# A fitted model's guesses for known or invented materials

With ML-r2SCAN+U, we obtain for CaCrP2O7 (space group P-1) (evaluated at temperature T = 300 K) an isochoric heat capacity of 2.3 MJ/(m³ K).

Calculations on Co2RhZn (space group Pmma) with ML-DFT (r2SCAN) yield a unscreened plasma energy of free electrons of 5.3 eV.

With ML-DFT (r2SCAN), we obtain for GaPd2W4Au (space group C2) a lowest plasma frequency of 2.9 eV.

With ML-r2SCAN+U, we obtain for ordered Mg0.5Zn0.5CdNiF6 (space group C2/c) a vibrational free energy (298 K) of 15 meV/atom.

With ML-DFT (r2SCAN), we obtain for Ba2Au6Ge3 (space group Pbam) a hydrostatic bulk modulus of 71 GPa.

With ML-DFT (PBEsol), we obtain for Sb2RhPb (space group I-4m2) a Young's modulus of 72 GPa.

Calculations on Ba2MgIn (space group Amm2) with ML-DFT (r2SCAN) yield an elastic constant (C66) of 15 GPa.

With ML-DFT (r2SCAN), we obtain for CaPd4Al2 (space group I4/mmm) an interband ε2 (1.25 eV) of 25.

Calculations on an Au(111) coating on Ta2O5(110) (B-type pentoxide structure) with ML-r2SCAN+rVV10 yield a spacing of 2.3 Å.

With ML-DFT (r2SCAN), we obtain for Ba6Ta2O11 (space group P1) a largest shear thickness coupling k2 of 0 %.

With ML-DFT (r2SCAN), we obtain for La4Sb3H3 (space group I-43d) a distance to the next conduction band of 0.2 eV.

With ML-r2SCAN+rVV10 shifted to the HSE06 gap, we obtain for C16H14ClNO (space group P2_1) a birefringence at long wavelengths of 0.25.